Surrogate-model predictions for known or invented materials

compound, space group, case, method, remark, result
cobalt nickel germanide (CoNiGe), Pnma, (100) slab, ML-r2SCAN, -, isotropic surface stress f (tensile positive) 0.3 N/m
gold aluminum sulfide (AuAlS3), Pnma, -, ML-HSE06, -, predicted minimum direct band gap with spin-orbit coupling 1.9 eV
strontium magnesium tin selenide (SrMgSnSe4), Ama2, -, ML-r2SCAN+rVV10 and r2SCAN, -, square of the maximum thickness-mode electromechanical coupling factor 0.9 %
Tl4Ge5O12, C2/c, -, ML-HSE06, -, predicted minimum direct band gap 3.9 eV
MgFeZn(PO4)2F2, P-1, -, ML-r2SCAN+U, -, minimum lattice thermal conductivity 1.5 W/mK
BeSnAs2, I-42d, S on As's site, ML-r2SCAN with HSE06 band edges, further charges may be stable, Ec − ε(0/-1) 0.2 eV
La6GeAs2Se3, C2/m, -, ML-r2SCAN+rVV10, -, volume per atom 29 Å³ per atom
CoLu4B2O10, P21/c, -, ML-r2SCAN+U, -, energy of zero-point lattice vibrations 80 meV per atom